* a-TeS (atomic ratio Te:S = 77:23): ML-r²SCAN (remark: a learned potential made the glass) static dielectric constant 33.2
* monoclinic Cu₂SSe₃SiZn in Cm: ML-r²SCAN+rVV10 formation energy -0.52 eV/atom
* Ag6MgMo10O33 in P1, at 300 K: ML-r²SCAN+U isotopically pure lattice thermal conductivity 0.87 W/(m K)
* LaH₂ (110)/PtSe₂ (0001) interface: ML-r²SCAN+rVV10 (remark: this method failed a lab check) work of separation 1.47 J/m²
* LiAl5O8 in P4332: ML-HSE06 electronic permittivity 2.91
* bilayer Ta2MoS6: ML-r²SCAN+rVV10 (remark: this method failed a lab check) work of separation 0.368 J/m²
* Al0.5625Ga0.4375N/In0.1875Al0.0625Ga0.75N on GaN(0001): ML-HSE06 + spin-orbit coupling (remark: this method failed a lab check) electron barrier from the first layer into the second -1.11 eV
* Fm-3m PtSn2(111) on Fm-3m SrF2(111): ML-r²SCAN+rVV10 with HSE06 band edges (remark: this method failed a lab check) electron barrier 3.24 eV
* GaN/Al₀.₈₁₂₅In₀.₁₈₇₅N (substrate: Mg₀.₂₅Zn₀.₇₅O(101̄0)): ML-HSE06 + spin-orbit coupling (remark: this method failed a lab check) electron barrier from the first layer into the second 0.29 eV
* a-GeAsTe (atomic ratio Ge:As:Te = 3:17:80): ML-r²SCAN+D3 (remark: a learned potential made the glass) predicted gap without tail states 0.89 eV
* tetragonal Ba₂Ga₂IrZr in P4̄m2: ML-r²SCAN+rVV10 bulk modulus 31.2 GPa
* Zn₃Cu–a-Al₂O₃ interface: ML-r²SCAN (remark: a learned potential made the glass; this method failed a lab check) effective work function 3.88 eV